{"compound": "Zr2SeS3", "space_group": "C2/m", "system": "Cl on S's site", "method": "ML-r2SCAN+rVV10 with HSE06 band edges", "remark": "further charges may be stable", "E(1+/0) - E_VBM [eV]": 1.30}
{"compound": "Eu on β-Ga2O3(-201)", "method": "ML-r2SCAN meta-GGA", "interface energy [J/m^2]": -5.56}
{"compound": "PrPt4As8", "space_group": "I4/mmm", "system": "neutral V(Pr), at the Pr-rich extreme", "method": "ML-r2SCAN meta-GGA", "ΔEf [eV]": 4.08}
{"compound": "amorphous Zr44Mg34Hf22 oxide", "method": "ML-r2SCAN+rVV10", "remark": "a learned potential made the glass", "Young's modulus [GPa]": 138}
{"compound": "Bi2Cu2Cd2S5", "space_group": "C2", "method": "ML-r2SCAN meta-GGA", "total (electronic + ionic) dielectric constant": 19.3}
{"compound": "AsSe glass (atomic ratio As:Se = 52:48)", "method": "ML-r2SCAN+rVV10", "remark": "a learned potential made the glass", "ΔEf [eV per atom]": 0.00}
{"compound": "Zn2TiSiN4", "space_group": "I-4", "system": "(102) slab", "method": "ML-r2SCAN meta-GGA", "surface energy γ [J/m^2]": 2.09}
{"compound": "NiRhZnSn", "space_group": "F-43m", "system": "(110) surface", "method": "ML-r2SCAN meta-GGA", "work function Φ [eV]": 4.72}